Provenance: each value below was estimated by a machine-learned model emulating the named method, and none was calculated or measured. Some random noise has been added.

ML-estimated HSE06 predicts the binding energy Eb for neutral pair from neutral constituents (> 0 is attractive) for Ba on the Si site neighboring a Fe interstitial in zinc-blende Si0.5Ge0.5 (long-range-ordered alloy) to be about 2.26 eV.
For a system consisting of interstitial copper at the boundary between Si(100) and a film of Y2O3 (remark: an idealized interface; a learned potential made the glass), the ML-estimated r2SCAN segregation energy (final minus initial energy as the dopant leaves the semiconductor interior for the best interface site) is about -0.4 eV.
This section concerns a Na interstitial adjacent to a F interstitial in Ge, whose pairing energy (energy released on pairing) for neutral defects in ML-estimated HSE06 is about 0.90 eV.
The ML-estimated r2SCAN result for the segregation energy (negative when the best interface site is more stable than a site inside the semiconductor) of the Zn_Ge substitutional defect at the junction of Pt3Si and Ge(100) (remark: an idealized interface) is about -0.9 eV.
Note that the ML-estimated HSE06 binding energy of the complex for neutral pair from neutral constituents (> 0 is attractive) for the (F_{i} + Sc_{i}) complex in zinc-blende Si0.5Ge0.5 (ordered mixed crystal) is about 1.70 eV.
